Estimates for ideal, clean interfaces

We ran estimated r2SCAN+rVV10 on monoclinic MoO2(100)/palmierite-type Ba3V2O8(0001) (remark: this method failed a lab check: work of separation) and found that its work of separation is 0.55 J/m².
When Pnma SrZrO3(001) on Fd-3m ZnGa2O4(110) is calculated with estimated r2SCAN+rVV10, the work of separation is 2.64 J/m².
We ran estimated r2SCAN+rVV10 on TiSi2(111) (Fddd)/B27-TiB(101) and found that its work of separation is 4.06 J/m².
We ran estimated r2SCAN+rVV10 on cubic YNiBi(100)/cubic SrTe(100) and found that its work of separation is 1.31 J/m².
We ran estimated r2SCAN+rVV10 on cubic ScPdSb(110)/tetragonal CdZnTe2(100) [zincblende (110)] and found that its work of separation is 1.55 J/m².
When Fd-3m LaRu2(100) on Pm-3m NdZn(100) is calculated with estimated r2SCAN+rVV10, the work of separation is 3.24 J/m².
We ran estimated r2SCAN+rVV10 on P21/m PbTi3O7(001) on Fm-3m LiF(100) and found that its work of separation is 0.57 J/m².
When 1T-PtTe2(0001)/PuBr3-type DyCl3(001) is calculated with estimated r2SCAN+rVV10 (remark: this method failed a lab check: work of separation), the work of separation is 0.2 J/m².
When Pm-3m TbMg(111) on Fm-3m TaC(100) is calculated with estimated r2SCAN+rVV10, the work of separation is 2.06 J/m².
We ran estimated r2SCAN+rVV10 on tetragonal MoO2(001)/trigonal Ti6O(10-10) and found that its work of separation is 4.93 J/m².
When hexagonal WN(10-12)/fcc Ag(110) is calculated with estimated r2SCAN+rVV10, the work of separation is 2.72 J/m².
We ran estimated r2SCAN+rVV10 on tetragonal InGaAs2(100) [zincblende (110)]/orthorhombic SrGd2O4(001) and found that its work of separation is 0.64 J/m².